Surrogate-model predictions

{"formula": "monoclinic HfO2", "sg": "P21/c", "case": "interstitial hydrogen complexed with interstitial vanadium", "xc": "ML-estimated HSE06", "remark": "shallow levels aren't counted", "acceptor ionization energy (0/-) [eV]": 4.54}
{"formula": "alpha-Al2O3", "sg": "R-3c", "case": "substitutional gallium on the aluminum sublattice next to an extra, interstitial sodium atom", "xc": "ML-HSE06", "remark": "shallow levels aren't counted", "transition level above valence band (+1/-1) [eV]": 6.71}
{"formula": "3C-SiC", "case": "complex of Be substituting for Si and Hf in place of one Si atom", "xc": "ML-predicted HSE06", "binding energy, neutral complex from neutral partners [eV]": 0.32}